Estimates, from a fitted model

Columns: ML-estimated energy gap [electron-volts]; ML-estimated bulk modulus [GPa]; ML-estimated melting point T_m [K]; ML-estimated linear expansion coefficient [10⁻⁶/K]; ML-estimated volume per atom [Å³ per atom]
Ca2NCl: 3.05, 66, 1780, 17.0, 19.09
La0.3Bi1.7S3: 0.90, 48, 1201, 14.9, 25.2
Al0.0072In0.2328Sb1.8Te2.96 (Pnma): 0.35, 35, 797, 18.4, 32.1
Ti4CdNi3O12: 2.43, 190, 1759, 9.5, 10.28
NiBaSeF: 1.38, 63, 1381, 18.2, 19.82
SrRb2N2Cl2O6: 4.53, 22, 747, 34.0, 18.80
Ag2ZnGeS4 (P31): 2.55, 62, 1164, 6.8, 21.4
Zn0.97Mg0.03AlPS (R3m): 2.84, 80, 1894, 5.9, 20.2
Cd2RbBBr2O3: 4.71, 24, 1007, 19.2, 24.9
Ba0.05Ca0.95H2: 3.94, 47, 1209, 16.1, 12.63
RbFeMgO3: 2.69, 66, 1557, 13.1, 15.46
RbGaTe2 (I-42d): 1.75, 18, 984, 26.7, 36.0
Sr0.78Ba0.22SF (C2/m): 2.75, 50, 1286, 18.7, 20.4
Rb3K(MoO4)2: 4.76, 27, 1126, 33.7, 19.44
Mo0.79Nb0.21O3: 2.70, 42, 1053, 13.3, 14.76
Ga0.05Cd0.9Sb0.1Te0.95: 1.27, 39, 1086, 7.6, 33.3
Al2NiSe4: 1.32, 39, 1395, 11.7, 22.0
Cu2CdGeS2.3Se1.7 (Pmn21): 1.72, 71, 1167, 9.8, 21.1
K6GePd3I20: 1.17, 14, 601, 38.1, 38.5
Cd0.3Zn0.7Sb6S8I4: 1.85, 21, 746, 21.2, 28.6
W0.6Nb0.4O3: 3.18, 56, 1490, 0.0, 15.97
Eu2S3: 1.69, 80, 1834, 13.8, 22.3
GeBGaTe4: 0.90, 29, 864, 13.3, 27.6
La2Fe0.75Co0.25TiO6: 1.06, 160, 2024, 9.5, 12.28